Machine-learning estimates for materials that may not exist (not calculations):

[ML-r²SCAN] La6Pt2N2O7 (space group R-3m) (remark: without LO-TO splitting): highest zone-center phonon frequency = 620 cm⁻¹
[ML-r²SCAN] SrZn2Si2O7 (space group C2/c) (remark: without LO-TO splitting): highest zone-center phonon frequency = 1028 cm⁻¹
[ML-r2SCAN+rVV10] Cs3 Ge1 Se3 (space group C2/c, no. 15) (remark: without LO-TO splitting): highest zone-center phonon frequency = 285 cm⁻¹
[ML-r²SCAN] Na2BeGeO4 (space group P21/c) (remark: without LO-TO splitting): highest zone-center phonon frequency = 922 cm⁻¹